# A fitted model's guesses for real and hypothetical materials

ML-r²SCAN with HSE06's shift run on a-La0.43Lu0.25Ti0.17Zr0.15O1.66 (remark: a learned potential made the glass; this method failed a lab check) finished: estimated Tauc optical gap = 4.63 eV